a-SiO2/a-HfO2 (oxide layer: 75% Sn + 25% Tm) by ML-r²SCAN (remark: a learned potential made the glass; this method failed a lab check; the HfO2 is largely crystalline) => V_t shift -0.065 V
amorphous SiO2/HfO2 with an oxide layer of 75% B and 25% Ga by ML-r²SCAN (remark: a learned potential made the glass; this method failed a lab check; the HfO2 is largely crystalline) => V_t shift -0.067 V
a-SiO2/a-HfO2 (oxide layer: 50% P + 50% Ra) by ML-r²SCAN (remark: a learned potential made the glass; this method failed a lab check; the HfO2 is largely crystalline) => V_t shift -0.853 V
amorphous SiO2/HfO2 with an oxide layer of 75% P and 25% Ba by ML-r²SCAN (remark: a learned potential made the glass; this method failed a lab check; the HfO2 is largely crystalline) => V_t shift -0.749 V
amorphous SiO2/HfO2 with an oxide layer of 75% Sr and 25% Zr by ML-r²SCAN (remark: a learned potential made the glass; this method failed a lab check; the HfO2 is largely crystalline) => V_t shift -0.946 V
amorphous SiO2/HfO2 with an oxide layer of 50% Eu and 50% Mo by ML-r²SCAN (remark: a learned potential made the glass; this method failed a lab check; the HfO2 is largely crystalline) => V_t shift -0.309 V
stack with a mixed oxide of phosphorus (50%) and magnesium (50%) between amorphous SiO2 and amorphous HfO2 at a coverage of 10.9×10¹⁴ cations/cm² by ML-r²SCAN (remark: a learned potential made the glass; this method failed a lab check; the HfO2 is largely crystalline) => V_t shift -0.331 V
a-SiO2/a-HfO2 (oxide layer: 50% Ce + 50% Ra) by ML-r²SCAN (remark: a learned potential made the glass; this method failed a lab check; the HfO2 is largely crystalline) => V_t shift -0.744 V
amorphous SiO2/HfO2 with an oxide layer of 50% Nb and 50% Sc by ML-r²SCAN (remark: a learned potential made the glass; this method failed a lab check; the HfO2 is largely crystalline) => V_t shift -0.110 V
a-SiO2/a-HfO2 (oxide layer: 75% Sm + 25% Sc) by ML-r²SCAN (remark: a learned potential made the glass; this method failed a lab check; the HfO2 is largely crystalline) => V_t shift -0.424 V
a-SiO2/a-HfO2 (oxide layer: 75% Pm + 25% Sm) by ML-r²SCAN (remark: a learned potential made the glass; this method failed a lab check; the HfO2 is largely crystalline) => V_t shift -0.540 V
amorphous SiO2/HfO2 with an oxide layer of 75% Gd and 25% Mg by ML-r²SCAN (remark: a learned potential made the glass; this method failed a lab check; the HfO2 is largely crystalline) => V_t shift -0.439 V
a-SiO2/a-HfO2 (oxide layer: 75% B + 25% Cs) by ML-r²SCAN (remark: a learned potential made the glass; this method failed a lab check; the HfO2 is largely crystalline) => V_t shift -0.968 V
a-SiO2/a-HfO2 (oxide layer: 75% Sn + 25% In) by ML-r²SCAN (remark: a learned potential made the glass; this method failed a lab check; the HfO2 is largely crystalline) => V_t shift -0.043 V
a-SiO2/a-HfO2 (oxide layer: 75% Li + 25% Ge) by ML-r²SCAN (remark: a learned potential made the glass; this method failed a lab check; the HfO2 is largely crystalline) => V_t shift -0.713 V
a-SiO2/a-HfO2 (oxide layer: 50% Ca + 50% In) by ML-r²SCAN (remark: a learned potential made the glass; this method failed a lab check; the HfO2 is largely crystalline) => V_t shift -0.582 V
a-SiO2/a-HfO2 (oxide layer: 75% Ga + 25% Ra) by ML-r²SCAN (remark: a learned potential made the glass; this method failed a lab check; the HfO2 is largely crystalline) => V_t shift -0.373 V
a-SiO2/a-HfO2 (oxide layer: 50% C + 50% In) by ML-r²SCAN (remark: a learned potential made the glass; this method failed a lab check; the HfO2 is largely crystalline) => V_t shift -0.242 V
a-SiO2/a-HfO2 (oxide layer: 50% Sn + 50% Zr) by ML-r²SCAN (remark: a learned potential made the glass; this method failed a lab check; the HfO2 is largely crystalline) => V_t shift -0.101 V
a-SiO2/a-HfO2 (oxide layer: 75% Dy + 25% W) by ML-r²SCAN (remark: a learned potential made the glass; this method failed a lab check; the HfO2 is largely crystalline) => V_t shift -0.265 V
a-SiO2/a-HfO2 (oxide layer: 50% Ce + 50% Ta) by ML-r²SCAN (remark: a learned potential made the glass; this method failed a lab check; the HfO2 is largely crystalline) => V_t shift -0.438 V
amorphous SiO2/HfO2 with an oxide layer of 75% Ga and 25% Y by ML-r²SCAN (remark: a learned potential made the glass; this method failed a lab check; the HfO2 is largely crystalline) => V_t shift -0.034 V
a-SiO2/a-HfO2 (oxide layer: 75% V + 25% Na) by ML-r²SCAN (remark: a learned potential made the glass; this method failed a lab check; the HfO2 is largely crystalline) => V_t shift -0.726 V
a-SiO2/a-HfO2 (oxide layer: 50% Ce + 50% V) by ML-r²SCAN (remark: a learned potential made the glass; this method failed a lab check; the HfO2 is largely crystalline) => V_t shift -0.439 V